ML-DFT-HSE06 gives Ba3CuNb2O9 (space group C2/m) an estimated band gap of 3.6 eV.
ML-DD-r2SCANH with spin-orbit coupling gives Zn7Ga8SnP8S8 (space group P1) an estimated band gap of 1.6 eV.
ML-DFT-HSE06 predicts that Sr4Nd4Ga3AlO16 (space group P1) (remark: 4f levels left out) has an estimated band gap of 5.5 eV.
ML-DFT-HSE06 gives PS2 (space group P21) an estimated band gap of 2.5 eV.
ML-DFT-HSE06 gives InGe3N3 (space group Im-3m) an estimated band gap of 0.0 eV.
ML-PBE0 predicts that Sc2MoO6 (space group P321) has an estimated band gap of 4.6 eV.
an ML model of an optimally tuned hybrid with spin-orbit coupling gives Si3C4 (space group P63/m) an estimated band gap of 2.8 eV.
ML-DFT-HSE06 predicts that KBaSnNbO6 (space group F-43m) has an estimated band gap of 4.9 eV.